These calculated values have been blurred a little, so none is exact.

Within approximate PBE0, the E(0/+) - E_VBM for Ca on Y's site next to Si on Y's site in cubic Y2O3 (Ia-3) comes to 1.4 eV.
In approximate hybrid DFT (HSE06), the E_bind (neutral pair from neutral constituents, energy released on pairing) associated with a Si–Bi defect pair (Si_Ge–Bi_Ge) in diamond-cubic Ge (Fd3̄m, No. 227) is about -0.18 eV.
Turning to Siᵢ migration in TiO₂ (P4₂/mnm, No. 136, rutile, q = +4), the approximate hybrid DFT (HSE06) Em along [0 0 1] amounts to 0.10 eV.
The E_bind (neutral pair from neutral constituents, energy released on pairing) that approximate hybrid DFT (HSE06) assigns to a F–F defect pair (Fᵢ–F_O) in baddeleyite (ZrO₂) (remark: F_O–F_i can rearrange into a lower defect; the host may rearrange around F_i(0); F_i can rearrange into a lower defect) is 3.8 eV.
For the conduction-band edge of Y₂O₃ above that of GeTe for yttrium oxide (110) [Ia3̄]/germanium telluride (112̄0) [R3m], the approximate r2SCAN+rVV10 with HSE06 band edges value is about 1.27 eV.
When 1L-magnesium hydroxide/1L-PbFI (remark: this method failed a lab check: barrier for holes) is treated with approximate r2SCAN+rVV10 with HSE06 band edges, the valence-band edge of PbFI above that of Mg(OH)₂ is about -1.66 eV.
Turning to the In₀.₂₅Ga₀.₇₅N/GaN(0001) heterostructure with an interfacial N atom replaced by Bi (2.85 x 10^14 cm^-2), the approximate hybrid DFT (HSE06) segregation energy from bulk GaN amounts to -0.6 eV.
For TiPtSn(110) [F4̄3m] covered by cobalt monosilicide (110) [P2₁3] (remark: this method failed a lab check: a barrier's change between two metals on one substrate), approximate r2SCAN+rVV10 with HSE06 band edges gives the ΦBn as about 0.74 eV.
The Em (3D) that approximate DFT (r2SCAN) assigns to vanadium migration by the interstitial mechanism in ZnO (P63mc, wurtzite, charge +3, unpaired electrons: 2) (remark: In r2SCAN a form with the displaced host atom further from the guest, or the host further rearranged, lies up to 0.3 eV below the lowest compact form) is about 1.23 eV.
Here the E_CBM - E(3−/2−) for a vacancy–La defect pair (Va_O–La_Hf) in monoclinic HfO₂ (remark: at or just beyond a band edge in HSE06) is given by approximate hybrid DFT (HSE06) as 0.00 eV.
In the approximate HSE06 + spin-orbit coupling description of the AlAs₀.₃₁₂₅P₀.₆₈₇₅–In₀.₁₈₇₅Ga₀.₈₁₂₅P heterointerface, pseudomorphic on GaAs(001), the conduction-band edge of In₀.₁₈₇₅Ga₀.₈₁₂₅P above that of AlAs₀.₃₁₂₅P₀.₆₈₇₅ is 0.36 eV.
The E_bind (neutral pair from neutral constituents, energy released on pairing) obtained with approximate hybrid DFT (HSE06) for a vanadium dopant on a Si site adjacent to a P dopant on a Si site in 4H-SiC is about 1.4 eV.
Approximate r2SCAN+rVV10 with HSE06 band edges ΦBn for yttrium oxyfluoride (0001) [R3̄m] covered by ruthenium aluminide (111) [Pm3̄m] (remark: this method failed a lab check: a barrier's change between two metals on one substrate): about 3.03 eV.
Result for a Ta–N defect pair (Ta_W–N_Se) in 2H-WSe₂ (P6₃/mmc, No. 194), approximate hybrid DFT (HSE06) level, E_bind (Fermi energy at the valence band edge, energy released on pairing): about 0.33 eV.
Here the E_bind (neutral pair from neutral constituents, energy released on pairing) for a vacancy–Zn defect pair (Va_In–Zn_In) in ZB InP (remark: Zn_In–v_In(0) can rearrange into a lower defect; the host may rearrange around Zn_In–v_In(0); Zn_In–v_In can rearrange into a lower defect; v_In(0) can rearrange into a lower defect; the host may rearrange around v_In(0); v_In can rearrange into a lower defect) is given by approximate hybrid DFT (HSE06) as about 1.72 eV.
For a vacancy–P defect pair (Va_N–P_N) in hexagonal GaN, we find the approximate DFT (r2SCAN) acceptor ionization energy (−/0) to be about 2.60 eV.
For diffusion of Al-site La via Al vacancies in Al₂O₃ (C2/m, No. 12, θ-phase, q = -3) (remark: The r2SCAN search in the smaller supercell gave a path whose top lies 0.3 eV above this path's highest saddle in that same cell), approximate hybrid DFT (HSE06) gives the Em along [0 1 0] as 3.14 eV.
For the rigid work of separation of W₃Al in contact with a-ZrO₂ (remark: a learned potential made the glass), approximate DFT (r2SCAN) yields about 2.65 J m-2.
